Estimates, from a fitted model

For each compound: ML-estimated rigidity modulus [GPa]; ML-estimated atomic volume [Å³]; ML-estimated Debye temperature [K]
BaSb: 16.9, 41.2, 177
Cu2SiO4: 54, 10.56, 479
Zn0.46Cd0.54WO4: 45.2, 11.91, 331
LiSm2Si3: 55, 20.5, 395
TbNiGa2: 54, 17.42, 326
K0.98Y0.02: 0.98, 74.2, 89.0
As5Os3: 118, 16.60, 401
Nd13Gd3O24: 57, 15.97, 372
CrFeCu: 69, 12.26, 422
Ti3Ga0.055Al1.045C1.8: 122, 13.00, 731
Ti3Au0.25Al0.85C1.8: 121, 12.82, 660
La0.9Y0.1N0.94: 62, 18.30, 363
NaH2IO5: 19.2, 11.47, 323
Rb6TmAs3: 7.8, 37.5, 144
Fe2As2O7: 40.3, 12.18, 416
Sr9Ti4Nb3P13O21: 51, 15.90, 403
Ge0.8Co6.32W0.8448Mo0.0352: 92, 11.61, 421
TlCaF3: 24.6, 17.35, 263
BaB2(P2O7)2: 36.8, 12.65, 473
LaZn2NbSb4: 33.0, 25.1, 243
Mn0.01Zn0.99H2O2: 16.4, 10.61, 345
CoBr3: 8.9, 26.4, 147
Mn2.43Fe0.47Sr0.114Ca0.006Al1.98Si3O12: 97, 9.87, 722
Ti2ScC: 65, 15.71, 503
Ti6AlSiN4: 127, 11.58, 721
K2Bi4O7 (#15): 17.4, 18.95, 197
La2Ni9Hg: 53, 15.00, 316
Ni2GeS4 (#62): 37.9, 17.18, 346
Nb0.97Ta0.03VAl: 80, 15.72, 419
Ta2Ge2O (#36): 68, 15.90, 297
AgHCl2: 4.93, 20.0, 145
MgTiV: 40.4, 17.65, 388